Estimated by a model fitted to DFT

orthorhombic CoAsS (010) on orthorhombic AgCuS (010) by surrogate r²SCAN+rVV10 -> separation work 1.1 J/m^2
cubic VIr3 (111) on cubic Na2O (110) by surrogate r²SCAN+rVV10 (remark: this method failed a lab check: work of separation) -> separation work 1.59 J/m^2
Rh (111) on CoSi2 (111) (fluorite structure) by surrogate r²SCAN+rVV10 (remark: this method has passed no lab check, and failed one on pairs that react) -> ideal work of separation (W_sep) 4.66 J/m^2
Pnma IrSi(010) on P63/mmc Cr2AlC(10-10) by surrogate r²SCAN+rVV10 -> separation work 2.51 J/m^2
cubic HfPdSn (100) on orthorhombic Mg2PN3 (100) by surrogate r²SCAN+rVV10 -> separation work 1.12 J/m^2
trigonal PtTe2 (0001) on cubic LaMg2 (111) by surrogate r²SCAN+rVV10 -> separation work 1.63 J/m^2
cubic NdPt2 (110) on tetragonal YSi2 (001) by surrogate r²SCAN+rVV10 -> separation work 3.36 J/m^2
C2/m Pt3Si(10-1) on I4/mcm Cr5B3(101) by surrogate r²SCAN+rVV10 -> separation work 4.32 J/m^2
P42/mnm TiO2(100) on F-43m GaP(111)B by surrogate r²SCAN+rVV10 -> separation work 0.52 J/m^2